# ML estimates for real and hypothetical materials (not simulated directly)

[ML-DFT-r2SCAN] BaMnFeSi₂BiO₉ in P-1, no. 2, neutral Va_{Fe} center, iron-rich environment: formation energy = 4.78 eV
[ML-r2SCAN+rVV10 with HSE06 band edges] ordered Sn₀.₅Ge₀.₅O₂ in C2/m, no. 12, Va_{Ge} center (remark: further charges may be stable): (+1/0) charge transition level above the VBM = 1.25 eV
[ML-DFT-r2SCAN] Y₃Co(111) surface in Pm-3m, no. 221: electron work function = 3.16 eV
[ML-r2SCAN+rVV10 with HSE06 band edges] orthorhombic copper monotelluride (001)/monoclinic niobium pentoxide (100), coincidence cell 2 (remark: this method failed a lab check): n-type Schottky barrier height = 0.43 eV
[ML-DFT-r2SCAN] Cs₁₂KLuSi₃P₂S₁₈(02-21) surface in R32, no. 155, from the bulk band edges: ionization potential = 3.80 eV
[ML-DFT-r2SCAN] a-Al₀.₇₄B₀.₁₅Ti₀.₀₆Si₀.₀₅O₁.₅₅ (remark: a learned potential made the glass): static relative permittivity = 8.1
[ML-r2SCAN with HSE06's shift] a-Al₀.₉₆Si₀.₀₄Ox (remark: a learned potential made the glass; this method failed a lab check): estimated band gap energy by the Tauc method = 5.58 eV
[ML-r2SCANh] GaIrSe3 in R3m: E_f = -0.59 eV per atom
[ML-r2SCAN+rVV10 with HSE06 band edges] Cd₃SeS₂ in Fdd2, no. 43, Mg_{Cd} center (remark: further charges may be stable): (0/-1) charge transition level above the VBM = 2.58 eV
[ML-r2SCAN+rVV10 with HSE06 band edges] monolayer Bi2Te3 on In(101) (remark: this method failed a lab check): n-type Schottky barrier height = -0.78 eV
[ML-r2SCAN+rVV10] NaPaHg3SeS5 in R-3: hole effective mass m_h* = 1.52 m_e
[ML-r2SCAN+U] LiFeO₂(100) surface in Amm2, no. 38: ionization potential = 4.97 eV
[ML-DFT-HSE06] K₂TiTe₃ in C2/m, no. 12: estimated bandgap energy = 1.13 eV
[ML-DFT-r2SCAN] MnFeHfN₃ in Pmn2₁, no. 31: E_f = -0.91 eV per atom
[ML-DFT-r2SCAN] beta-NH₄LiSO₄(120) surface in Pna2₁, no. 33: ionization potential = 6.33 eV
[ML-DFT-r2SCAN] amorphous silicon tantalum oxynitride (Si₀.₅₅Ta₀.₄₅O₁.₃₂₉N₀.₅₉₇) (remark: a learned potential made the glass): estimated band gap including tail states = 2.46 eV
[ML-r2SCAN+rVV10 with HSE06 band edges] trigonal magnesium bromide (0001) on cubic strontium fluoride (111): ΔE_v (MgBr₂ relative to SrF₂) = 1.39 eV
[ML-r2SCAN with HSE06 band edges] IrP3O9 in P-1, O vacancy, in the growth that favours it most (remark: further charges may be stable): defect formation enthalpy with the Fermi energy at midgap = 1.07 eV
[ML-DFT-r2SCAN] AgHg3 in Pm-3m: E_f = 0.05 eV per atom
[ML-DFT-r2SCAN] Mn₂GaFe₂Pt₅ in P4mm, no. 99: rigidity modulus = 77 GPa
[ML-r2SCAN+rVV10, without spin-orbit coupling, over all directions] GaTeS in P-1, no. 2: m_e* = 0.33 m_e
[ML-r2SCAN+rVV10] PdCl₂ in bilayer form (remark: this method failed a lab check): separation work = 0.258 J/m²
[ML-DFT-r2SCAN] Hf₅RuRh₄ in P4/mmm, no. 123: plasma frequency ω_p = 5.35 eV
[ML-DFT-HSE06] a-Si₀.₄₉Al₀.₄₉La₀.₀₂O₁.₇₅ (remark: a learned potential made the glass): estimated band gap including tail states = 5.66 eV